Within ML-r²SCAN with HSE06's shift, Ge31Sb21Te29Se19 glass (at.%) (remark: a learned potential made the glass; this method failed a lab check) is found to have a predicted optical band gap (Tauc) of 0.53 eV.
Within ML-r²SCAN, Ag3Mg7Tl4(130) (Immm) is found to have a surface energy per unit area of 0.60 J m-2.
Within ML-r²SCAN with HSE06 band edges, a vacant magnesium site in Mg2SnO4 (Pnma) (at the chemical potential limit most favorable to the defect) (remark: further charges may be stable) is found to have an energy of defect formation with the Fermi level at the gap centre of 3.15 eV.
Within ML-HSE06, (SiO2)0.63(Al2O3)0.253(La2O3)0.116 glass (remark: a learned potential made the glass) is found to have a predicted gap with tail states of 5.62 eV.
La2Pd2Te (P4/mbm) was studied in ML-r²SCAN+rVV10, where its predicted energy band gap equals 0.00 eV.
a NiSi2(111) contact to 1L α-In2Se3 (tetrahedral In down) was studied in ML-r²SCAN+rVV10, where its unrelaxed work of separation W_sep equals 0.29 J m-2.
Si2PdPtS8 (P2_1) was studied in ML-r²SCAN, where its effective mass of electrons equals 1.19 m_e.
Antisite hafnium on the indium sublattice in Ba5In3HfTa3O18 (P2_1/m) (at the chemical potential limit most favorable to the defect) was studied in ML-r²SCAN with HSE06 band edges (remark: further charges may be stable), where its energy of defect formation with the Fermi level at the gap centre equals 0.20 eV.
Within ML-r²SCAN, PrBiHf2O7 (P21) is found to have a bulk modulus of 130 GPa.
Ga7VN8 (Fm-3m) was studied in ML-r²SCAN, where its average linear thermal expansion coefficient at 300 K equals 9.9 ppm/K.
Within ML-r²SCAN with hybrid band edges, ErTaO4 on a GaN substrate (remark: a learned potential made the glass; this method failed a lab check; 4f levels left out) is found to have a CBO (ErTaO4 − GaN) of 1.60 eV.
Sr4SnTe5 (P2/c) was studied in ML-HSE06, where its predicted energy band gap equals 2.28 eV.